Read every value below as a machine-learned estimate of what the stated method would give, not as a calculation or measurement. Some random noise has been added.

If you need the minimum segregation energy (interface minus semiconductor interior, at the most favourable site) for substitutional tin in the interfacial region of ErSi/SiGe(001) (remark: an idealized interface), ML-DFT-r2SCAN gives -0.1 eV.
We consider the manganese interstitial at the YPb2/Si(111) interface (remark: an idealized interface), for which the ML-DFT-r2SCAN segregation energy per dopant atom is -0.57 eV.
For the bulk-to-interface transfer energy (dopant energy at the best interface site minus that in the semiconductor) for the Hf0.9Si0.1O1.45N0.36/SiGe(001) heterointerface hosting substitutional tin on the Si site (remark: an idealized interface; a learned potential made the glass), the ML-DFT-r2SCAN value is 0.1 eV.
The ML-DFT-r2SCAN result for the interface segregation energy (referenced to the dopant inside the semiconductor, negative if the best interface site attracts it) of a substitutional zinc atom at an interface site in the Al0.8Y0.2O1.5/Ge(001) stack (remark: an idealized interface; a learned potential made the glass) is -0.2 eV.
Evaluating the segregation energy for Gd5Si3 on Si(111) with substitutional antimony on the Si site at the interface (remark: an idealized interface) with ML-DFT-r2SCAN gives -1.55 eV.
Using ML-DFT-r2SCAN, we find that the segregation energy (negative when the best interface site is more stable than a site inside the semiconductor) for the Fe_i defect at the interface between ScGa and SiGe(110) (remark: an idealized interface) is -2.1 eV.
Based on ML-DFT-r2SCAN, the dopant segregation energy (best interface site relative to the semiconductor interior, negative if the interface is preferred) for the gold interstitial at the buried interface of Pt3Si-covered SiGe(001) (remark: an idealized interface) is estimated at -2.24 eV.
For an extra lithium atom between lattice sites at the SiGe(001) face beneath a layer of Tl (remark: an idealized interface), the ML-DFT-r2SCAN dopant segregation energy (best interface site relative to the semiconductor interior, negative if the interface is preferred) is about -0.5 eV.
Checked the ML-DFT-r2SCAN segregation energy (final minus initial energy as the dopant leaves the semiconductor interior for the best interface site) for selenium occupying one Si site located at the Si(001)/PtIn2 boundary (remark: an idealized interface) and got -2.18 eV.
ML-DFT-r2SCAN puts the interface segregation energy for an interstitial chlorine atom located at the Si(001)/Ho2Si2O7 boundary (remark: an idealized interface; a learned potential made the glass) at -2.83 eV.
The minimum segregation energy (interface minus semiconductor interior, at the most favourable site) for a single zirconium interstitial at the Si(110) face beneath a layer of IrSi (remark: an idealized interface), according to ML-DFT-r2SCAN, is -1.8 eV.
Here the segregation energy (energy change on moving the dopant from inside the semiconductor to its most stable interface site) for interstitial fluorine at the junction of Lu5Si3 and Si(001) (remark: an idealized interface) is given by ML-DFT-r2SCAN as -1.5 eV.
